Estimated by a model fitted to DFT

We ran ML-r2SCAN+rVV10 on F-43m GaAs(110) on R-3m CsICl2(01-12) and found that its W_sep is 0.37 J/m^2.
We ran ML-r2SCAN+rVV10 on K₂PtCl₆(100) (Fm-3m) covered by HfN(100) (Fm-3m) (remark: this method failed a lab check: work of separation) and found that its W_sep is 1.09 J/m^2.